Surrogate-model predictions

4H-silicon carbide (space group P6_3mc, no. 186), Pd–Ge complex (Pd(Si)–Ge(Si))
functional: ML-estimated HSE06 hybrid DFT
binding energy (positive if they attract) (Ge_Si(0) + Pd_Si(-2) → Ge_Si–Pd_Si(-2)): -0.11 eV

monoclinic hafnium oxide (space group P2_1/c, no. 14), H–Be complex (H(i)–Be(Hf))
functional: ML-HSE06 hybrid DFT
binding energy (positive if they attract) (between neutral defects): 5.19 eV

cubic boron nitride, Li–C complex (Li(i)–C(i))
functional: ML-HSE06 hybrid DFT
binding energy (positive if they attract) (Fermi level at mid-gap): 1.3 eV

zircon-type ZrSiO4, Cd–Al complex (Cd(Si)–Al(Zr))
functional: ML-predicted HSE06 hybrid DFT
binding energy (positive if they attract) (Al_Zr(-1) + Cd_Si(-1) → Al_Zr–Cd_Si(-2)): 0.49 eV

wurtzite aluminum nitride (space group P6_3mc, no. 186), K–Nb complex (K(i)–Nb(Al))
functional: ML-predicted HSE06 hybrid DFT
binding energy (positive if they attract) (Nb_Al(0) + K_i(+1) → Nb_Al–K_i(+1)): 0.46 eV

monoclinic zirconia, In–C complex (In(Zr)–C(Zr))
functional: estimated HSE06 hybrid DFT
binding energy (positive if they attract) (between neutral defects): 0.91 eV

zinc blende gallium antimonide, Fe–F complex (Fe(i)–F(Sb))
functional: surrogate HSE06 hybrid DFT
binding energy (positive if they attract) (F_Sb(0) + Fe_i(0) → F_Sb–Fe_i(0)): 0.68 eV

alpha-SnO (space group P4/nmm), Ag on Sn's site next to interstitial vanadium (V, which isn't a vacancy)
functional: ML-estimated HSE06 hybrid DFT
binding energy (positive if they attract) (Ag_Sn(-1) + vanadium_i(+3) → Ag_Sn–vanadium_i(+2)): 1.23 eV

HfZrO4 (space group Pc), C on O's site next to Ge on Zr's site, an ordered alloy
functional: estimated HSE06 hybrid DFT
binding energy (positive if they attract) (between neutral defects): 1.72 eV

zinc blende Si0.5Ge0.5 (space group F-43m, no. 216), Li–Ga complex (Li(i)–Ga(Si)), an ordered alloy
functional: surrogate HSE06 hybrid DFT
binding energy (positive if they attract) (Fermi level at the valence band's top): 0.43 eV

diamond-cubic germanium (space group Fd-3m, no. 227), N–Be complex (N(Ge)–Be(Ge))
functional: estimated HSE06 hybrid DFT
binding energy (positive if they attract) (between neutral defects): 1.34 eV

β-silicon nitride, Zr–Ag complex (Zr(Si)–Ag(Si))
functional: surrogate HSE06 hybrid DFT
binding energy (positive if they attract) (Ag_Si(-2) + Zr_Si(0) → Ag_Si–Zr_Si(-2)): 0.34 eV

diamond cubic silicon, pair made of the vanadium interstitial and substitutional Ge
functional: ML-predicted HSE06 hybrid DFT
binding energy (positive if they attract) (between neutral defects): 0.03 eV

bixbyite indium oxide (space group Ia-3, no. 206), S–F complex (S(O)–F(O))
functional: surrogate HSE06 hybrid DFT
binding energy (positive if they attract) (F_O(+1) + S_O(+4) → F_O–S_O(+5)): -1.01 eV

sinoite (disilicon dinitride oxide), N–As complex (N(O)–As(Si))
functional: ML-estimated HSE06 hybrid DFT
binding energy (positive if they attract) (Fermi level at mid-gap): 2.01 eV

α-quartz germanium dioxide (space group P3_121, no. 152), Na–vacancy complex (Na(i)–V(Ge))
functional: ML-HSE06 hybrid DFT
binding energy (positive if they attract) (between neutral defects): 3.99 eV